Estimated by a model fitted to DFT

ML-r2SCAN+rVV10 run on cubic TaIr₃(111) with a MAX-phase Zr₂InN(0001) overlayer finished: work of separation W_sep = 5.34 J m-2
ML-r2SCAN+rVV10 run on C2/m CoGe(001) on P4/nmm SrHBr(001) (remark: this method failed a lab check: work of separation) finished: work of separation W_sep = 0.63 J m-2
ML-r2SCAN+rVV10 run on monoclinic Zn₃Mo₂O₉(001) with a cubic Fe(111) overlayer (remark: this method failed a lab check: work of separation) finished: work of separation W_sep = 1.89 J m-2
ML-r2SCAN+rVV10 run on hexagonal GaN(101̄0) with an α-CdP₂(110) overlayer finished: work of separation W_sep = 1.09 J m-2
ML-r2SCAN+rVV10 run on tetragonal Sn(110) with a cubic Co₂MnGa(110) overlayer finished: work of separation W_sep = 2.31 J m-2
ML-r2SCAN+rVV10 run on rhombohedral MgPdF₆(011̄2) with a tetragonal NbPd₃(112) overlayer (remark: this method failed a lab check: work of separation) finished: work of separation W_sep = 3.51 J m-2
ML-r2SCAN+rVV10 run on monoclinic ZnSiO₃(110) with a CsCl-type LiTl(100) overlayer (remark: this method failed a lab check: work of separation) finished: work of separation W_sep = 1.62 J m-2
ML-r2SCAN+rVV10 run on tetragonal Ga₂AsP(001) [zincblende (100)] with a cubic HfRu(111) overlayer (remark: this method failed a lab check: work of separation) finished: work of separation W_sep = 3.39 J m-2
ML-r2SCAN+rVV10 run on tetragonal Sn(100) with a MAX-phase Ti₂GaN(0001) overlayer finished: work of separation W_sep = 3.33 J m-2
ML-r2SCAN+rVV10 run on orthorhombic Fe₃Al₂Si₄(010) with a cubic NiAl(111) overlayer finished: work of separation W_sep = 3.65 J m-2
ML-r2SCAN+rVV10 run on P63/mcm Zr5Ge3(10-10) on P63/mmc WS2(0001) (remark: this method failed a lab check: work of separation) finished: work of separation W_sep = 1.74 J m-2
ML-r2SCAN+rVV10 run on P-6m2 ZrTe(10-11) on P42/nmc HfO2(001) (remark: this method failed a lab check: work of separation) finished: work of separation W_sep = 1.49 J m-2
ML-r2SCAN+rVV10 run on Pmmn Cu3Sn(001) on Fm-3m SrS(100) (remark: this method failed a lab check: work of separation) finished: work of separation W_sep = 0.73 J m-2
ML-r2SCAN+rVV10 run on monoclinic Pd₇Se₂(001) with an orthorhombic Pd₃B(001) overlayer finished: work of separation W_sep = 2.66 J m-2
ML-r2SCAN+rVV10 run on CuPd(110) coating on FeSi-type RhSi(001) (remark: this method has passed no lab check, and failed one on pairs that react) finished: work of separation W_sep = 3.16 J m-2
ML-r2SCAN+rVV10 run on bcc Mo(100) with a cubic TiRu(111) overlayer finished: work of separation W_sep = 4.97 J m-2
ML-r2SCAN+rVV10 run on rock-salt HoS(100) with a cubic RuAl(100) overlayer finished: work of separation W_sep = 2.97 J m-2
ML-r2SCAN+rVV10 run on antiperovskite Na₃OCl(100) with a rhombohedral Bi₃Se₄(0001) overlayer (remark: this method failed a lab check: work of separation) finished: work of separation W_sep = 0.36 J m-2
ML-r2SCAN+rVV10 run on rhombohedral KLaS₂(0001) with a zinc-blende ZnTe(111)B overlayer finished: work of separation W_sep = 0.53 J m-2
ML-r2SCAN+rVV10 run on trigonal Hf₂N₂S(0001) with a pyrochlore Bi₂Ru₂O₇(111) overlayer (remark: this method failed a lab check: work of separation) finished: work of separation W_sep = 2.46 J m-2
ML-r2SCAN+rVV10 run on Fm-3m BaTe(100) on P42/nmc ZrO2(100) finished: work of separation W_sep = 0.55 J m-2
ML-r2SCAN+rVV10 run on Ir(001) coating on zircon-type ZrSiO₄(101) (remark: this method failed a lab check: a work of adhesion's change between two substrates) finished: work of separation W_sep = 1.6 J m-2
ML-r2SCAN+rVV10 run on trigonal Sb₂Te(0001) with a tetragonal TaO₂(100) overlayer finished: work of separation W_sep = 0.25 J m-2
ML-r2SCAN+rVV10 run on cubic AlP(110) with a cubic TiN(100) overlayer (remark: this method failed a lab check: work of separation) finished: work of separation W_sep = 0.79 J m-2